Neural-network predictions for materials that may not exist (not simulated directly):

formula  space group  system  method  result
NaLiLaScBeF10  C2, #5  at 300 K  ML-r2SCAN  isotopically pure lattice thermal conductivity 1.32 W/m·K
Li2Mg3Mn2Sn3P5N3  P-1  temperature: 300  ML-r2SCAN  Tr(κL)/3 of the isotopically pure material at 300 K (BTE, r2SCAN functional) 3.02 W/m·K
HoGa31O48  P1, #1  -  ML-r2SCAN  Tr(κL)/3 of the isotopically pure material at 300 K (BTE, r2SCAN functional) 8.1 W/m·K
MgBeS2  R3m, #160  temperature: 300  ML-r2SCAN  Tr(κL)/3 of the isotopically pure material at 300 K (BTE, r2SCAN functional) 25.1 W/m·K
Ag3MoWAuS10  P-1, #2  -  ML-r²SCAN+rVV10  Tr(κL)/3 of the isotopically pure material at 300 K (BTE, r2SCAN functional) 1.41 W/m·K
Lu2MgSiO6  P2_1/c, #14  -  ML-r2SCAN  Tr(κL)/3 of the isotopically pure material at 300 K (BTE, r2SCAN functional) 7.5 W/m·K
Sr3Ge3RuPb2O15  Pmmn, #59  -  ML-r2SCAN  Tr(κL)/3 of the isotopically pure material at 300 K (BTE, r2SCAN functional) 1.97 W/m·K
Li2PbSe3  Cmc2_1, #36  at 300 K  ML-r²SCAN+rVV10  isotopically pure lattice thermal conductivity 2.10 W/m·K
Na5TcO6  C2/m, #12  at 300 K  ML-r2SCAN  isotopically pure lattice thermal conductivity 2.98 W/m·K
Rb7Nd7Zn8GeTe21S2  Pc, #7  -  ML-r²SCAN+rVV10  Tr(κL)/3 of the isotopically pure material at 300 K (BTE, r2SCAN functional) 0.42 W/m·K
CsNbO2  P6_3/mmc, #194  temperature: 300  ML-r2SCAN  Tr(κL)/3 of the isotopically pure material at 300 K (BTE, r2SCAN functional) 19.3 W/m·K
AgCrF4  I4/mcm, #140  at 300 K  ML-r2SCAN  isotopically pure lattice thermal conductivity 1.75 W/m·K
Ag3GeP7  F-43m, #216  temperature: 300  ML-r2SCAN  Tr(κL)/3 of the isotopically pure material at 300 K (BTE, r2SCAN functional) 1.73 W/m·K
KAlSi3O8  P-1, #2  at 300 K  ML-r2SCAN  isotopically pure lattice thermal conductivity 1.83 W/m·K
B4CoCr3O12  P-1  at 300 K  ML-r²SCAN+U  isotopically pure lattice thermal conductivity 38 W/m·K
Cs3Si2Ag4As2P3  P-1  at 300 K  ML-r²SCAN+rVV10  isotopically pure lattice thermal conductivity 0.49 W/m·K